Calculated results with some random noise added

When the Sn_Si-Cu_i associate in alpha-quartz SiO2 is calculated with approximate HSE06 (remark: the host may rearrange around Sn_Si–Cu_i(-1); the host may rearrange around Cu_i(-1)), the binding energy of the complex (positive = bound) for n-type limit, EF = Ec is 1.41 eV.

We ran approximate HSE06 on the As_N-Ca_Ga associate in α-GaN (remark: As_N–Ca_Ga can rearrange into a lower defect) and found that its binding energy of the complex (positive = bound) for (As_N–Ca_Ga)^0 formed from As_N^0 + Ca_Ga^0 is 0.31 eV.

We ran approximate HSE06 on Be on B's site next to C on B's site in h-BN [P63/mmc] and found that its binding energy of the complex (positive = bound) for (Be_B–C_B)^0 formed from Be_B^- + C_B^+ is 1.41 eV.

When the O_C-V_C associate in 4H-SiC [P6_3mc] is calculated with approximate HSE06, the (+/0) donor level above the valence band is 1.74 eV.

We ran approximate HSE06 on S on N's site next to Zn on Al's site in wurtzite AlN [P63mc] and found that its binding energy of the complex (positive = bound) for (S_N–Zn_Al)^0 formed from S_N^+ + Zn_Al^- is 1.16 eV.

We ran approximate r2SCAN on vanadium diffusing interstitially in polar orthorhombic HfO2 (q=+5) and found that its migration energy (Em) parallel to [0 0 1] is 1.88 eV.

We ran approximate HSE06 on the Si_Zr-V_Zr associate in monoclinic ZrO2 (remark: the host may rearrange around Si_Zr–v_Zr(0); Si_Zr–v_Zr(-4) may not be converged) and found that its (0/4-) transition level above the valence band is 2.05 eV.